Estimated by a model fitted to DFT

{"compound": "Mn₅Ge₃(101̄0) (P6₃/mcm) deposited on RbTmS₂(101̄4) (R3̄m)", "method": "estimated r2SCAN+rVV10", "remark": "this method failed a lab check: work of separation", "W_sep [J/m²]": 1}
{"compound": "interface between scandium(0001) and CuAl2-type ditantalum boride (101)", "method": "estimated r2SCAN+rVV10", "remark": "this method has passed no lab check, and failed one on pairs that react", "W_sep [J/m²]": 3.9}
{"compound": "niobium tetratelluride (100) (P4/mcc) deposited on ScPtSb(110) (F4̄3m)", "method": "estimated r2SCAN+rVV10", "remark": "this method failed a lab check: work of separation", "W_sep [J/m²]": 1.1}
{"compound": "Y₆WO₁₂(112̄0) (R3̄) deposited on zirconium disulfide (0001) (P3̄m1)", "method": "estimated r2SCAN+rVV10", "W_sep [J/m²]": 0.5}
{"compound": "NbRh₃(111) (Pm3̄m) deposited on palladium(100) (Fm3̄m)", "method": "estimated r2SCAN+rVV10", "W_sep [J/m²]": 4.3}
{"compound": "P6/mmm YB2(10-10) on P6/mmm NbAu2(10-11)", "method": "estimated r2SCAN+rVV10", "W_sep [J/m²]": 3.9}
{"compound": "Pm-3m HoTl(100) on Fm-3m MgO(100)", "method": "estimated r2SCAN+rVV10", "remark": "this method failed a lab check: work of separation", "W_sep [J/m²]": 0.9}
{"compound": "Fm-3m InTe(111) on P63/mmc Ti3Al(0001)", "method": "estimated r2SCAN+rVV10", "W_sep [J/m²]": 2.1}
{"compound": "tellurium dioxide (101) (P4₁2₁2) deposited on manganese(II) fluoride (101) (P4₂/mnm)", "method": "estimated r2SCAN+rVV10", "W_sep [J/m²]": 0.6}
{"compound": "P4/nmm PaAs2(001) on P63/mmc MoS2(0001)", "method": "estimated r2SCAN+rVV10", "remark": "this method failed a lab check: work of separation", "W_sep [J/m²]": 0.5}
{"compound": "Pnma Sb2Se3(100) on P4mm PbTiO3(100)", "method": "estimated r2SCAN+rVV10", "W_sep [J/m²]": 0.4}
{"compound": "ZrNi₃(0001) (P6₃/mmc) deposited on iron palladium (101) (P4/mmm)", "method": "estimated r2SCAN+rVV10", "W_sep [J/m²]": 4}
{"compound": "gold(111) (Fm3̄m) deposited on SrHg(100) (Pm3̄m)", "method": "estimated r2SCAN+rVV10", "W_sep [J/m²]": 2.3}
{"compound": "vanadium diboride (101̄2) (P6/mmm) deposited on barium antimonate (112̄0) (P3̄1m)", "method": "estimated r2SCAN+rVV10", "remark": "this method failed a lab check: work of separation", "W_sep [J/m²]": 3.3}
{"compound": "Cd₂GeAs₄(100) (Pnma) deposited on RbSmO₂(0001) (R3̄m)", "method": "estimated r2SCAN+rVV10", "W_sep [J/m²]": 0.4}
{"compound": "pentatantalum trisilicide (101) (I4/mcm) deposited on calcium metaantimonate (101̄1) (P3̄1m)", "method": "estimated r2SCAN+rVV10", "remark": "this method failed a lab check: work of separation", "W_sep [J/m²]": 3.2}
{"compound": "silver zinc tin sulfide (001) (I4̄2m) deposited on CZTS(001) (I4̄)", "method": "estimated r2SCAN+rVV10", "W_sep [J/m²]": 1.2}
{"compound": "krypton difluoride (101) (I4/mmm) deposited on lithium sulfide (110) (Fm3̄m)", "method": "estimated r2SCAN+rVV10", "W_sep [J/m²]": 1.2}
{"compound": "manganese telluride (101̄2) (P6₃/mmc) deposited on sodium yttrium sulfide (101̄4) (R3̄m)", "method": "estimated r2SCAN+rVV10", "W_sep [J/m²]": 0.5}
{"compound": "P-421c Pd4Se(100) on Pm-3m ThRh3(111)", "method": "estimated r2SCAN+rVV10", "W_sep [J/m²]": 3.7}
{"compound": "ZrNi₃(101̄0) (P6₃/mmc) deposited on ceria(111) (Fm3̄m)", "method": "estimated r2SCAN+rVV10", "remark": "this method failed a lab check: work of separation", "W_sep [J/m²]": 2.2}
{"compound": "interface between CuZn(110) and titanium dioxide (110) (rutile type)", "method": "estimated r2SCAN+rVV10", "remark": "this method failed a lab check: a work of adhesion's change between two substrates", "W_sep [J/m²]": 1.1}
{"compound": "Pd₃S(001) (Cmcm) deposited on molybdenum monocarbide (101̄0) (P6̄m2)", "method": "estimated r2SCAN+rVV10", "W_sep [J/m²]": 3.2}
{"compound": "YCu₅(101̄0) (P6/mmm) deposited on silica(101̄0) (P3₂21)", "method": "estimated r2SCAN+rVV10", "remark": "this method failed a lab check: work of separation", "W_sep [J/m²]": 3.3}